Sc10RuZn3 (P63/mmc) / ML-r2SCAN / mean interband ε2 from 800 to 2500 nm: 41.8
Hg6 I1 Mg7 Mo1 Ru13 (R3) / ML-r2SCAN+rVV10 / magnetisation: 0.018 T